Approximate values from a learned model for materials that may not exist (not calculations)

[ML-r²SCAN+rVV10] bilayer MnC₂S₄ (remark: this method failed a lab check): interfacial work of separation = 0.254 J/m²
[ML-r²SCAN+rVV10] Al₅C₇V₄ (P6₃/mmc, No. 194): shear modulus of elasticity = 158 GPa
[an ML model of the study of adsorption in HSE06 (starting from r²SCAN+rVV10's structures)] Al₂Ir₃₅Rh₁₄Zr₈(001) surface (I4/mmm, No. 139): CO adsorption energy (HSE06) = -1.72 eV
[ML-r²SCAN+rVV10 with HSE06 band edges] Pbam PbZrO₃(001) deposited on R3̄m Bi₂Te₃(0001): barrier height for holes going from PbZrO₃ to Bi₂Te₃ = -0.42 eV
[an ML model of the study of a defect (r²SCAN, against HSE06's band edges)] BeTe₂Zn (Pmc2₁, No. 26), H at an interstitial site (Hᵢ) (remark: further charges may be stable): defect formation energy E_f (EF at midgap, most favorable chemical potentials) = 1.42 eV
[ML-r²SCAN with HSE06 band edges] AsMgPSi (Cc, No. 9), Gd-on-Mg substitution (Gd_Mg), in the growth that favours it most (remark: further charges may be stable): midgap formation energy = 1.53 eV
[ML-r2SCAN] GdH₆(110) surface (Pm3̄m, No. 221): work function φ = 2.87 eV
[ML-r²SCAN+rVV10 with HSE06 band edges] Im3̄ IrP₃(100) deposited on P4/nmm PrOCl(001) (remark: 4f levels left out): barrier height for holes going from IrP₃ to PrOCl = 2.70 eV
[ML-r2SCAN] a-Al₂O₃–crystalline Cr₃CdC₄ interface (remark: a learned potential made the glass): work of adhesion Wad for rigid separation = 1.11 J/m²
[ML-r2SCAN] I₃NaSr(101̄0) surface (R3̄, No. 148): VBM depth below vacuum = 6.59 eV
[ML-r²SCAN+rVV10 with HSE06 band edges] Fe(110) coating on thortveitite-structured Y₂Si₂O₇(110): barrier height ΦBn = 2.20 eV
[ML-r²SCAN+rVV10] CoTaTe₅ (Cmcm, No. 63): B0 = 36.0 GPa